These calculated values have been blurred a little, so none is exact

We ran approximate HSE06 on La occupying one Hf site with the F-on-O substitution as its nearest neighbour in monoclinic HfO2 (P21/c) (remark: the host may rearrange around F_O–La_Hf(+2); the host may rearrange around La_Hf(+1)) and found that its binding energy (positive if they attract) (F_O(+1) + La_Hf(+1) → F_O–La_Hf(+2)) is -0.06 eV.

When a vacancy of C next to a vacancy of C in 4H-SiC is calculated with approximate HSE06, the fixed-charge binding energy (q = +3) is -0.18 eV.

When a complex of an empty N lattice site and the In_Ga substitutional defect at nearest-neighbour separation in wurtzite GaN is calculated with approximate HSE06, the binding energy in the neutral charge state is 0.65 eV.

We ran approximate HSE06 on a missing Al atom paired with a missing O atom in theta-Al2O3 (remark: v_Al(-3) may not be converged) and found that its binding energy (positive if they attract) (Fermi level at the conduction band's bottom) is 0.45 eV.

When S at a site normally held by N and Ti at a site normally held by Al on neighbouring sites in wurtzite AlN (P63mc) is calculated with approximate HSE06, the binding energy evaluated at mid-gap is 0.02 eV.

We ran approximate HSE06 on N on the O site paired with Si substituting for Hf in HfZrO4 (Pc) (an ordered alloy) (remark: N_O–Si_Hf(+4) has rearranged away from the named sites) and found that its +4/+3 level, VBM-referenced is 1.48 eV.

When the C-on-O substitution as a nearest neighbour of the Sn_In substitutional defect in bixbyite In2O3 is calculated with approximate HSE06, the binding energy (positive if they attract) (C_O(+2) + Sn_In(+1) + 3 e⁻ → C_O–Sn_In(0)) is 0.71 eV.